KSrPtH6 (potassium strontium platinum hydride) (No. 1) / ML-r2SCAN / predicted band gap: 1.36 eV
Ca2CoOsSi2 (P-4m2) / ML-r2SCAN / predicted band gap: 0.00 eV
Al4MnNi37Re30Zn2 (No. 139) / ML-r2SCAN / predicted band gap: 0.00 eV
NaO8S2Tm (No. 11) / ML-r2SCAN0 (remark: 4f levels left out) / predicted band gap: 7.71 eV